Approximate values: calculated results with some random noise added.

Based on approximate HSE06 hybrid DFT, the metastable (1-/2-) thermodynamic transition level below the conduction band edge for the (N_O + P_Si) complex in zirconium silicate (I41/amd) is estimated at about 0.93 eV.
Density functional theory with approximate HSE06 hybrid DFT puts the (0/1-) thermodynamic transition level above the valence band edge for the V_Si defect in zinc-blende SiGe (F-43m, atomically ordered alloy) at about 0.6 eV.
For the (C_O + N_O) complex in monoclinic zirconia (remark: a level of C_O–N_O may be missing), approximate HSE06 hybrid DFT gives the Eb for (C_O–N_O)^2+ from C_O^3+ + N_O^1- (> 0 is attractive) as about 2.32 eV.
The approximate r2SCAN meta-GGA prediction for the (3+/1+) thermodynamic transition level above the valence band edge of the (F_N + Sn_Ga) complex in alpha-gallium nitride is about 0.7 eV.
In the case of Sb dissolved in Au at 600 K, the most negative segregation energy from approximate r2SCAN meta-GGA is -0.5 eV.
This section concerns the F_i defect in bixbyite indium oxide (remark: F_i can rearrange into a lower defect), whose (0/1-) thermodynamic transition level above the valence band edge in approximate PBE0 is about 1.08 eV.
With the approximate r2SCAN+rVV10 functional, the work of separation (WoS) for Mo5Si3(110) on top of Bi12GeO20(100) (remark: this method failed a lab check: work of separation) works out to about 1.26 J/m2.
Q: What is the approximate r2SCAN+rVV10 with HSE06 band edges electron Schottky barrier for a Mo3B2(201) contact to TiNiSn(110) (remark: this method failed a lab check: a barrier's change between two metals on one substrate)? A: 0.2 eV.
For a system consisting of In0.25Ga0.75P/Al0.3125Ga0.6875P on GaP(110), the approximate HSE06 + SOC conduction band discontinuity ΔEc (positive if higher in Al0.3125Ga0.6875P) is 0.15 eV.
The approximate r2SCAN with HSE06 band edges prediction for the electron Schottky barrier of ZrSi2 on Si(001), with segregated H (remark: this method failed its lab check) is about 0.24 eV.
What does approximate r2SCAN+rVV10 with HSE06 band edges give for the valence band discontinuity ΔEv (positive if higher in TeO3) of R-3c TeO3(0001) on P63/mmc MoTe2(0001)? -3.1 eV.
Entry for an In0.6875Ga0.3125P0.4375Sb0.5625/Al0.5625Ga0.4375As0.25Sb0.75 heterostructure, strained to GaSb (001): approximate HSE06 + SOC conduction band discontinuity ΔEc (positive if higher in Al0.5625Ga0.4375As0.25Sb0.75) = 0.51 eV.
The predicted segregation energy E_seg from the AlN interior for Sn in place of Al or Ga at the interface of AlN on GaN(0001) (0.71×10¹⁴ per cm²), using approximate r2SCAN meta-GGA, is -0.07 eV.
We consider an InAs/Al0.5Ga0.5Sb heterostructure, strained to InAs (001), for which the approximate HSE06 + SOC conduction band discontinuity ΔEc (positive if higher in Al0.5Ga0.5Sb) is about 1.49 eV.
The approximate HSE06 hybrid DFT number for the (1+/0) thermodynamic transition level above the valence band edge of the (V_Ge + V_Ge) complex in zinc-blende SiGe (atomically ordered alloy) (remark: v_Ge–v_Ge(+1) can rearrange into a lower defect; v_Ge–v_Ge(0) can rearrange into a lower defect; at or just beyond a band edge in HSE06) is about 0.01 eV.
Result for the (Lu_Hf + Ti_Hf) complex in monoclinic hafnium oxide, approximate PBE0 level, (1+/0) thermodynamic transition level above the valence band edge: 0.4 eV.
If you need the metastable (1+/0) thermodynamic transition level above the valence band edge for the (Al_Hf + N_O) complex in monoclinic hafnium oxide (P21/c), approximate HSE06 hybrid DFT gives about 2.31 eV.
